To the reader: each result here is what a machine-learned model estimates the named functional would give, not a calculation or measurement. Some random noise has been added.

With exchange and correlation described by ML-predicted DFT (r2SCAN), the minimum segregation energy (interface minus semiconductor interior, at the most favourable site) for an extra Al atom between lattice sites at the junction of a-Ti0.6Zn0.4O1.6 and SiGe(001) (remark: an idealized interface; a learned potential made the glass) is about -5.0 eV.
We report the ML-predicted hybrid DFT (HSE06) stepwise interstitial binding energy for the Li interstitial held at the N2V complex in diamond-cubic germanium (No. 227) (remark: all defects neutral) as 2.27 eV.
For the interfacial work of separation for IrO2(110) covered first with O at 7.5 atoms per nm² and then with Cu3Au(111) (remark: this method has passed no lab check, and failed one on pairs that react), the ML-predicted r²SCAN+rVV10 value is 2.2 J m⁻².
The relaxed separation energy per unit area for an interface holding 11.5 N atoms per square nanometre between Sc(0001) and B-terminated ZrB2(0001) (remark: this method has passed no lab check, and failed one on pairs that react), according to ML-predicted r²SCAN+rVV10, is 2.82 J m⁻².
Using ML-predicted hybrid DFT (HSE06), we find that the binding energy E_b (neutral pair from neutral constituents, isolated defects minus complex) for Sc on Cd's site next to Y on Cd's site in zinc-blende CdTe (F-43m) is 0.5 eV.
Q: What is the ML-predicted hybrid DFT (HSE06) pair binding energy for neutral defects (positive means attraction) for a complex of a vacant Si site and a Ru-on-Si substitution in zinc-blende Si<sub>0.5</sub>Ge<sub>0.5</sub> (atomically ordered alloy)? A: 0.6 eV.
Modelling a complex of silicon-site indium and carbon at an interstitial site in zinc-blende SiGe (F-43m, an ordered alloy) with ML-predicted hybrid DFT (HSE06), one finds that the binding energy (positive if they attract) (between neutral defects) is 0.9 eV.
ML-predicted DFT (r2SCAN) | an extra Na atom between lattice sites at the interface of Cr (bcc) on SiGe(001) (remark: an idealized interface) | best-site segregation energy (interface minus semiconductor interior) | about -1.9 eV
If you need the incremental binding energy (separate cluster and interstitial minus the combined complex, all neutral) for the complex formed when a single vanadium interstitial joins a vacancy whose nearest neighbours include one Zn in silicon (Si), ML-predicted hybrid DFT (HSE06) gives 2.7 eV.
Here the association energy (isolated defects minus complex) for neutral defects for a defect pair of a magnesium-for-germanium substitution and a vacant germanium site in zinc-blende Si0.5Ge0.5 (ordered alloy structure) is given by ML-predicted hybrid DFT (HSE06) as 2.4 eV.
As for the Fe interstitial at the plane of contact between a-SiO2 and SiGe3(001) (remark: an idealized interface; a learned potential made the glass), the interface segregation energy with ML-predicted DFT (r2SCAN) comes out at -0.9 eV.
The ML-predicted hybrid DFT (HSE06) result for the binding energy E_b (neutral pair from neutral constituents, positive if bound) of Se on O's site next to interstitial Mo in Si2N2O (Cmc21) is about 0.9 eV.
